Surrogate-model predictions

## wurtzite ZnO, Ga_O-V_O complex
ML-HSE06 results
binding energy (Fermi level at the valence band's top): -1.5 eV

## low quartz (SiO2), Na substituting for Si as a nearest neighbour of one Al atom in place of a host Si atom
ML-estimated HSE06 results
binding energy (positive if they attract) (between neutral defects): 2.11 eV

## tetragonal SrTiO3, complex of Ga replacing a Ti atom and a K atom at an interstitial site
surrogate HSE06 results
binding energy of the neutral pair: 3.17 eV

## monoclinic HfO2, K_Hf-Li_i complex
ML-predicted HSE06 results
binding energy of the complex formed via K_Hf(-3) + Li_i(+1) → K_Hf–Li_i(-2): 1.07 eV

## wurtzite AlN (P63mc), gallium substituting for aluminum paired with tantalum at an aluminum site
ML-estimated HSE06 results
binding energy for Ga_Al(0) + Ta_Al(-1) → Ga_Al–Ta_Al(-1): 0.2 eV

## rhombohedral LaAlO3 (R-3c), Y on La's site next to interstitial vanadium (V, which isn't a vacancy)
estimated HSE06 results
binding energy (positive if they attract) (Fermi level at mid-gap): 0.27 eV

## diamond-cubic Ge (Fd-3m), Sb on Ge's site next to interstitial N
surrogate HSE06 results
neutral binding energy: 0.77 eV

## tetragonal rutile SnO2, nearest-neighbor pair of interstitial Fe and Al substituting for Sn
ML-predicted HSE06 results
binding energy for E_F pinned at the conduction band's bottom: 0.85 eV

## 3C-SiC, In on C's site next to N on C's site
surrogate HSE06 results
pair binding energy for a Fermi level at mid-gap: 0.55 eV

## monoclinic ZrO2, nearest-neighbour pair of one Be atom in place of a host Zr atom and La on the Zr sublattice
estimated HSE06 results
pair binding energy at total charge -3: 0.28 eV

## β-Ga2O3, complex of Y occupying one Ga site and one In atom in place of a host Ga atom at nearest-neighbour separation
ML-predicted HSE06 results
fixed-charge binding energy (q = 0): -0.02 eV

## diamond cubic Si, Pt_Si-Cr_i complex
ML-HSE06 results
complex binding energy with E_F at mid-gap: 1.05 eV

## hexagonal La2O3, Li interstitial adjacent to a vacancy on the O sublattice
surrogate HSE06 results
energy gain upon v_O(+2) + Li_i(+1) → v_O–Li_i(+3): -0.17 eV

## orthorhombic Si2N2O, Y on Si's site next to interstitial Mn
ML-HSE06 results
binding energy (positive if they attract) (Y_Si(0) + Mn_i(+2) → Y_Si–Mn_i(+2)): 1.96 eV

## wurtzite GaN, interstitial Cr next to interstitial Ga
ML-estimated HSE06 results
binding energy (positive if they attract) (Cr_i(+1) + Ga_i(+2) → Cr_i–Ga_i(+3)): 0.44 eV

## rutile GeO2 (P42/mnm), Sn in place of one Ge atom paired with Zr substituting for Ge
surrogate HSE06 results
binding energy evaluated at the conduction band's bottom: -0.01 eV

## beta-Si3N4, extra O atom between lattice sites immediately neighbouring the P_N substitutional defect
ML-HSE06 results
binding energy, neutral complex from neutral partners: 2.16 eV

## sapphire (Al2O3), Sn in place of one Al atom beside Si in place of one Al atom
ML-predicted HSE06 results
energy gain upon Si_Al(-1) + Sn_Al(-1) → Si_Al–Sn_Al(-2): 1 eV

## cubic Sc2O3, Ta on Sc's site next to interstitial H
surrogate HSE06 results
binding energy (Fermi level at mid-gap): -0.39 eV

## MgO (Fm-3m), nearest-neighbor pair of a Cd atom occupying a Mg site and substitutional C on the Mg sublattice
surrogate HSE06 results
binding energy associated with C_Mg(0) + Cd_Mg(0) → C_Mg–Cd_Mg(0): 0.68 eV

## bixbyite Y2O3, complex of P substituting for Y and Ti substituting for Y
ML-predicted HSE06 results
complex binding energy with E_F at the conduction band's bottom: 0.28 eV

## alpha-SnO, Cd_Sn-K_i complex
ML-predicted HSE06 results
binding energy (positive if they attract) (Fermi level at mid-gap): 0.42 eV

## crystalline InGaZnO4, with Ga and Zn ordered in rows, Mg at an In site next to a Re atom occupying a Ga site
ML-predicted HSE06 results
binding energy of the neutral pair: 2.78 eV

## zinc-blende InP, Hf on In's site next to interstitial K
ML-predicted HSE06 results
binding energy (positive if they attract) (Fermi level at the conduction band's bottom): -0.28 eV

## rutile TiO2, nearest-neighbour pair of Nb substituting for Ti and one Mn atom in place of a host Ti atom
surrogate HSE06 results
binding energy (positive if they attract) (Mn_Ti(-1) + Nb_Ti(0) → Mn_Ti–Nb_Ti(-1)): 0.09 eV

## cubic AlAs, Hf_Al substitution beside Hf at an Al site
estimated HSE06 results
energy released by the reaction Hf_Al(0) + Hf_Al(0) → Hf_Al–Hf_Al(0): 0.45 eV

## HfZrO4 (Pc), Mn interstitial beside Ta replacing a Zr atom, an ordered alloy
estimated HSE06 results
binding energy, neutral complex from neutral partners: 0.84 eV

## zircon, ZrSiO4, Ag on Zr's site next to Mg on Zr's site
ML-estimated HSE06 results
binding energy of the pair in charge state -2: 0.44 eV

## zinc-blende SiGe (F-43m), Hf_Si-Cr_i pair, an ordered alloy
ML-HSE06 results
binding energy evaluated at the valence band's top: 0.35 eV

## cubic diamond (C), phosphorus replacing a carbon atom next to an extra, interstitial chlorine atom
estimated HSE06 results
binding energy, neutral complex from neutral partners: 1.9 eV

## bulk hexagonal BN, 1NN complex of the W-on-B substitution with La occupying one B site
ML-predicted HSE06 results
stabilization energy of the pair in La_B(0) + W_B(+2) → La_B–W_B(+2): 0.96 eV